Rough figures, taken from calculations and perturbed at random

1. β-Ga2O3 (C2/m), Al on Ga's site next to N on O's site: approximate HSE E$_{bind}$ (Al$_\text{Ga}^{×}$ + N$_\text{O}^{×}$ -> (Al$_\text{Ga}$–N$_\text{O}$)$^{×}$, energy released on pairing) -0.37 eV
2. c-elemental silicon, pair made of a substitutional N impurity and a substitutional Sb impurity: approximate HSE E$_{bind}$ (neutral defects, energy released on pairing) 1.23 eV
3. SiGe (F-43m), Pt migration by the interstitial mechanism, ordered zinc-blende, charge 0: approximate r²SCAN E$_{m}$ (3D) 0.6 eV
4. monoclinic zirconium oxide, pair made of La incorporated on the Zr sublattice and Si incorporated on the Zr sublattice: approximate HSE (remark: the host may rearrange around La_Zr–Si_Zr(+1)) E$_{bind}$ (La$_\text{Zr}^{×}$ + Si$_\text{Zr}^{•}$ -> (La$_\text{Zr}$–Si$_\text{Zr}$)$^{•}$, energy released on pairing) 0.94 eV
5. indium gallium zinc oxide (P2/m), pair made of Al incorporated on the Ga sublattice and Sn incorporated on the Ga sublattice, ordered alloy: approximate HSE E$_{bind}$ (Fermi energy at the conduction band edge, energy released on pairing) 0.14 eV
6. zinc-blende CdTe (F-43m), P on Te's site next to a vacancy of Cd: approximate HSE (remark: P_Te–v_Cd(+3) can rearrange into a lower defect; P_Te–v_Cd can rearrange into a lower defect; the host may rearrange around P_Te(+1)) E$_{bind}$ (Fermi energy at the valence band edge, energy released on pairing) 2.19 eV
7. hexagonal lanthanum(III) oxide, pair made of Sr incorporated on the La sublattice and a missing O atom: approximate HSE E$_{bind}$ (neutral defects, energy released on pairing) 3.46 eV
8. GaP (F-43m), Co migration by the interstitial mechanism, zinc-blende, charge +1, unpaired electrons: 2: approximate HSE E$_{m}$ (3D) 0.34 eV
9. rutile stannic oxide, pair made of Ga incorporated on the Sn sublattice and Nb incorporated on the Sn sublattice: approximate HSE E$_{bind}$ (Fermi energy at the valence band edge, energy released on pairing) -0.5 eV
10. carborundum (P6$_{3}$mc), diffusion of interstitial Fe, 4H, net charge 0, unpaired electrons: 2: approximate r²SCAN migration barrier in the (0 0 1) plane 1.68 eV
11. hafnium zirconate (Pc), pair made of Al incorporated on the Zr sublattice and Ga incorporated on the Hf sublattice, ordered alloy: approximate HSE (remark: the host may rearrange around Al_Zr–Ga_Hf(+1); the host may rearrange around Al_Zr–Ga_Hf(0)) (1+/0) charge transition level below the CBM 4.67 eV
12. zinc(II) sulfide (F$\bar{4}$3m), diffusion of interstitial Co, zinc-blende, singly positive, unpaired electrons: 2: approximate r²SCAN E$_{m}$ (3D) 0.28 eV
13. wurtzite AlN (P63mc), Ge on Al's site next to a vacancy of Al: approximate HSE (remark: v_Al can rearrange into a lower defect) E$_{bind}$ (Ge$_\text{Al}^{•}$ + v$_\text{Al}$′′′ -> (Ge$_\text{Al}$–v$_\text{Al}$)′′, energy released on pairing) 1.67 eV
14. hafnium orthosilicate (I4$_{1}$/amd), pair made of Al incorporated on the Si sublattice and N incorporated on the O sublattice: approximate HSE (remark: Al_Si–N_O(+4) has rearranged away from the named sites; N_O(+5) may not be converged; the host may rearrange around N_O(+5)) E$_{bind}$ (Al$_\text{Si}$′ + N$_\text{O}^{•••••}$ -> (Al$_\text{Si}$–N$_\text{O}$)$^{••••}$, energy released on pairing) 4.41 eV
15. alpha-SnO (P4/nmm), Y on Sn's site next to interstitial H: approximate HSE E$_{bind}$ (neutral defects, energy released on pairing) 2.02 eV
16. alpha-aluminium oxide, pair made of H in an interstitial position and an O interstitial: approximate HSE (remark: the host may rearrange around H_i–O_i(+3); the host may rearrange around O_i(+2)) E$_{bind}$ (Fermi energy at the valence band edge, energy released on pairing) -0.46 eV
17. magnesia (Fm$\bar{3}$m), pair made of Sc incorporated on the Mg sublattice and Sc incorporated on the Mg sublattice: approximate HSE (2+/1+) charge transition level above the VBM 5.28 eV
18. wurtzite gallium(III) nitride, pair made of Zn incorporated on the Ga sublattice and a missing Ga atom: approximate HSE (remark: Zn_Ga–v_Ga can rearrange into a lower defect) (2−/3−) charge transition level above the VBM 2.16 eV
19. α-quartz silicon dioxide, pair made of Zr incorporated on the Si sublattice and an O interstitial: approximate HSE E$_{bind}$ (Zr$_\text{Si}^{×}$ + O$_\text{i}^{•}$ + h⁺ -> (Zr$_\text{Si}$–O$_\text{i}$)$^{••}$, energy released on pairing) 0.96 eV
20. 2H-tungsten disulphide, pair made of C incorporated on the S sublattice and N incorporated on the S sublattice: approximate HSE E$_{bind}$ (neutral defects, energy released on pairing) 0.3 eV
21. boron nitride (P6$_{3}$/mmc), diffusion of interstitial Cr, hexagonal, singly positive, unpaired electrons: 5: approximate HSE migration barrier in the (0 0 1) plane 0.18 eV
22. c-indium sesquioxide, F in an interstitial position: approximate HSE (remark: F_i(+1) can rearrange into a lower defect; F_i can rearrange into a lower defect) (1+/0) charge transition level above the VBM 0.51 eV
23. zinc-blende GaAs (F-43m), B on Ga's site next to a vacancy of Ga: approximate HSE (remark: B_Ga–v_Ga can rearrange into a lower defect) (2−/3−) charge transition level above the VBM 0.87 eV
24. disilicon dinitride oxide (Cmc2$_{1}$), pair made of a missing O atom and H in an interstitial position: approximate HSE (remark: v_O–H_i(+3) is lower with its parts further apart; the atom fills the vacancy) (3+/1+) charge transition level above the VBM -0.18 eV